Estimates, from a fitted model

# ML-estimated incompressibility [GPa]; ML-estimated fusion temperature [K]
WCr2, 250, 2400
Ba2YVO6, 110, 2300
Y2Te4SO14, 48, 1100
Ti0.98Cr0.02, 110, 1800
SiH4, 3.5, 100
Tl3AuO2, 28, 810
Zn0.96Cu0.03Pb0.01Si0.15Ge0.85O3, 130, 1500
Lu4Ir5Ge6, 160, 2000
N2Y, 160, 1900
P63/mmc CoBi, 110, 1200
MgPt2, 170, 1800
Eu1.98Bi0.02Ir2O7, 210, 1900
MnAgF4, 48, 840
YV, 68, 1500
Zr3Mn7, 140, 1700
Si6Se, 69, 1300
K0.75Rb0.25MnF3, 62, 1200
CaCl4Tl, 21, 720
ScGa6, 71, 770
CaMg(GeO3)2, 110, 1700
Al2Si0.935O4.408F0.85H1.15, 120, 1400
pyrochlore Pr2Pt2O7, 200, 1900
HfTaLuTi, 90, 1800
Rb2NiC2O6, 42, 1100
Cd2FeZr6, 100, 1400
CoTe, 80, 1300
Ni2.9488Co0.0912Al0.88Ta0.08, 180, 1500
Au0.21Pd0.79Te2, 63, 980
KSb(SiO3)2, 40, 1100
Hf0.2Ta0.8B, 280, 3600
Ba(SbTe2)2, 27, 960
Li6Ni3Co4O12, 130, 1500